Machine-learning estimates, not calculations

{"formula": "La2O3", "case": "Se(i)^+2, hexagonal", "xc": "surrogate r2SCAN", "diffusion barrier [eV]": 1.29}
{"formula": "GaN", "sg": "P63mc", "case": "Sr migration by the vacancy mechanism, wurtzite, on Ga's site, paired with a vacancy of Ga, charge -4", "xc": "ML-predicted r2SCAN", "energy barrier for diffusion (excluding formation) [eV]": 2.58}
{"formula": "ZrO2", "case": "interstitial S atom in the +2 charge state, tetragonal", "xc": "ML-predicted HSE06", "activation energy for migration [eV]": 1.55}
{"formula": "yttrium(III) oxide", "sg": "Ia-3, #206", "case": "vanadium interstitial migration, bixbyite, charge state 0", "xc": "ML-predicted DFT (r2SCAN)", "migration barrier [eV]": 1.74}
{"formula": "AlN", "sg": "P63mc", "case": "interstitial Hf atoms with charge +2, wurtzite", "xc": "surrogate r2SCAN", "energy barrier for diffusion (excluding formation) [eV]": 1.97}
{"formula": "HfO2", "sg": "P21/c", "case": "Pd in interstitial configuration [+3], monoclinic", "xc": "ML-predicted r2SCAN", "rate-limiting migration barrier [eV]": 3.47}
{"formula": "InP", "case": "Ag in interstitial configuration carrying total charge +2, zinc-blende", "xc": "surrogate r2SCAN", "long-range migration barrier [eV]": 0.6}
{"formula": "InGaAs2", "case": "diffusing Sn interstitials [+4], ordered zinc-blende", "xc": "ML-predicted HSE06", "energy barrier for diffusion (excluding formation) [eV]": 1.54}
{"formula": "Al2O3", "case": "substitutional W on the Al sublattice diffusing with a Al vacancy with charge -2, corundum", "xc": "ML-predicted r2SCAN", "long-range migration barrier [eV]": 2.91}
{"formula": "In2O3", "sg": "Ia-3", "case": "N on O moving with a neighbouring V_O, q = +3, bixbyite", "xc": "ML-predicted HSE06", "migration enthalpy [eV]": 1.55}
{"formula": "bixbyite Sc2O3", "case": "Cu_Sc–V_Sc complex in charge state -5", "xc": "ML-HSE06", "rate-limiting migration barrier [eV]": 2.09}
{"formula": "CaF2", "case": "interstitial Sb atom carrying total charge +5, fluorite-type", "xc": "surrogate HSE06", "migration enthalpy [eV]": 3}
{"formula": "3C-SiC", "case": "W_i with charge +3", "xc": "estimated HSE06", "hopping barrier for long-range diffusion [eV]": 2.44}
{"formula": "zinc-blende ZnSe", "case": "Mn interstitial in charge state +2", "xc": "surrogate r2SCAN", "diffusion barrier [eV]": 0.54}
{"formula": "BAs", "case": "interstitial Mo atoms [+2], zinc-blende", "xc": "surrogate r2SCAN", "migration barrier [eV]": 2.38}
{"formula": "ZnTe", "sg": "F-43m", "case": "+3 state of Sb in interstitial configuration, zinc-blende", "xc": "ML-r2SCAN", "kinetic barrier to long-range diffusion [eV]": 1.15}
{"formula": "cuprite Cu2O", "case": "Pt(i)(+1)", "xc": "estimated HSE06", "rate-limiting migration barrier [eV]": 0.84}
{"formula": "HfSiO4", "sg": "I41/amd", "case": "As migration by the interstitial mechanism, zircon-type, charge 0", "xc": "estimated r2SCAN", "migration barrier [eV]": 0.51}
{"formula": "rhombohedral YOF", "case": "Ca_Y–V_Y complex with charge -4", "xc": "ML-predicted r2SCAN", "migration energy [eV]": 2.9}
{"formula": "Hf0.5Zr0.5O2 in hafnia's polar orthorhombic form, with Hf and Zr in alternate (001) planes", "case": "Fe interstitial with charge +2", "xc": "ML-predicted HSE06", "energy barrier for diffusion (excluding formation) [eV]": 2.13}
{"formula": "CoSi2", "sg": "Fm-3m", "case": "Ni_Co + V_Co complex, fluorite-type", "xc": "ML-predicted r2SCAN", "migration enthalpy [eV]": 2.63}
{"formula": "β-Ga2O3", "case": "W interstitial [+4]", "xc": "surrogate r2SCAN", "migration enthalpy [eV]": 1.5}
{"formula": "Y3Al5O12", "case": "C on interstitial sites in the -2 charge state, garnet", "xc": "ML-estimated r2SCAN", "migration energy [eV]": 1.53}
{"formula": "SiGe", "case": "Al interstitial in the +3 charge state, ordered zinc-blende", "xc": "ML-predicted r2SCAN", "hopping barrier for long-range diffusion [eV]": 1.2}